Machine-learning estimates, not calculations

4H-SiC, 1NN complex of one B atom in place of a host C atom with one N atom in an interstitial position / ML-predicted HSE06 / pair binding energy at total charge -1: 0.47 eV
monoclinic HfO2, As on the O site next to a Ca atom occupying a Hf site / ML-predicted HSE06 (remark: shallow levels aren't counted) / E_C − ε(+3/+1): 3.51 eV